# Surrogate-model predictions for possibly hypothetical materials (not calculations)

Calculations on cubic ordered Cd0.25Zn0.75O (space group P-43m) (temperature: 300) with ML-DFT-r2SCAN yield a r2SCAN-BTE orientationally averaged lattice thermal conductivity at room temperature in the isotopically pure limit of 18.2 W/m·K.

With ML-r²SCAN+rVV10, we obtain for triclinic C12H17NP3 (space group P-1) a predicted energy gap of 3.04 eV.

Calculations on an isolated Ta impurity in cubic Sc (space group Im-3m) with ML-DFT-r2SCAN yield an enthalpy of solution from the pure element of 0.80 eV.

Calculations on the (110) surface of Sc2GeS5 (space group Pnnm) with ML-RPBE yield an adsorption energy of atomic hydrogen at the GGA-RPBE level of 0.79 eV.

Calculations on tetragonal LiGeBS4 (space group I-4) with ML-DFT-r2SCAN yield an electronic dielectric permittivity εel (r2SCAN meta-GGA) of 5.17.

With ML-DFT-r2SCAN, we obtain for N in Cu at 700 K a grain boundary segregation free energy of -0.59 eV.

Calculations on the a-HfO2–MoTa interface with ML-DFT-r2SCAN (remark: a learned potential made the glass) yield a work of separation W_sep without relaxation of 3.02 J/m².

With ML-DFT-r2SCAN, we obtain for the (331) surface of LaMgAl4 (space group F-43m) a γ_surf of 1.00 J/m².

Calculations on triclinic SmTaO4 (space group P1) with ML-PBE0 (remark: 4f levels left out) yield a predicted energy gap of 6.11 eV.

Calculations on trigonal Ba2SrSi6O12N2 (space group P-3) (temperature: 300 K) with ML-DFT-r2SCAN yield a lattice thermal conductivity κl in the absence of isotopic disorder of 2.93 W/m·K.

With ML-DFT-r2SCAN, we obtain for Ta3B4 on diamond(110) a specific interface energy γi of 4.34 J/m².

Calculations on orthorhombic CaI2Br4 (space group Imma) with ML-HSEsol yield a high-frequency dielectric constant ε∞ of 4.27.

With ML-DFT-r2SCAN, we obtain for Ba3UO6 (space group R-3) (remark: without LO-TO splitting) an ω_max(Γ) of 680 cm^-1.

Calculations on Cr(110) on Sr-ended SrZrO3(010) (orthorhombic perovskite structure) with ML-r²SCAN+rVV10 with HSE06 band edges yield an electron injection barrier of 1.29 eV.

Calculations on tetragonal ordered GaSb0.5P0.5 (space group P-4m2) with ML-DFT-HSE06 yield a high-frequency dielectric constant ε∞ of 11.5.

With ML-DFT-r2SCAN, we obtain for hexagonal Ca2Ni12As7 (space group P-6) a predicted energy gap of 0.00 eV.

With ML-DFT-r2SCAN, we obtain for the rhombohedral FeGeO3(11-20) surface (space group R3c) (from the bulk band edges) an ionization potential of 5.70 eV.

With ML-DFT-r2SCAN, we obtain for the (11-28) surface of CaPd2Al (space group P63/mmc) a workfunction of 3.54 eV.

Calculations on YInN2 (space group P3m1) with ML-HSEsol yield a low-frequency dielectric constant of 17.2.

Calculations on NaSbO3/Ca0.5Pb0.5Hf0.25Ge0.75O3 on SrTiO3(001) with an ML model of a dielectric-dependent hybrid + spin-orbit coupling (remark: this method failed a lab check) yield a CBO (second layer relative to the first layer) of 2.03 eV.

With ML-DFT-HSE06, we obtain for monoclinic K2UPuN4 (space group P2/m) a low-frequency dielectric constant of 22.9.

Calculations on LiIn2GeSb (space group R3m) with ML-DFT-PBEsol yield a ρ(300 K) of 58 μΩ cm.

With ML-HSE06 + spin-orbit coupling, we obtain for the junction between GaAsSb (Sb content 43.75%) and In0.3125Al0.625Ga0.0625As0.9375P0.0625, (001) orientation, at the in-plane lattice constant of GaAs (remark: this method failed a lab check) a CBO (second layer relative to the first layer) of 0.08 eV.

Calculations on the monoclinic Al4GeTe4(11-1) surface (space group C2/m) (from the bulk band edges) with ML-DFT-HSE06 yield an ionization potential of 5.52 eV.